Estimates only: a machine-learned model predicted what each named method would give, and no value below is a calculation or measurement. Some random noise has been added.

For the Cr(110)/Y2O3(110) (bixbyite structure) interface after the addition of 7.6e14 B atoms per square centimetre (remark: not checked against measurements), the relaxed work of separation (impurity left on the energetically preferred surface) expected from ML-estimated r2SCAN is about 1.47 J/m2.
For a system consisting of a layer of Au(001) on a substrate of ζ-Fe2N-type W2C(101) with C at an areal density of 5.9 nm^-2 sandwiched between them (remark: this method has passed no lab check, and failed one on pairs that react), the ML-estimated r2SCAN+rVV10 interfacial work of separation (both surfaces relaxed, impurity retained by the one that binds it more strongly) is about 1.9 J/m².
Evaluating the binding energy for substitutional As on the O site with Ag substituting for In as its nearest neighbour in bixbyite In2O3 (remark: all defects neutral) with ML-estimated HSE06 gives 1.3 eV.
Going by ML-estimated HSE06, the binding energy (cost of moving the two defects far apart, all species neutral) for a single Ge atom replacing Ca and interstitial Nb on neighbouring sites in CaF2 should be 1.6 eV.
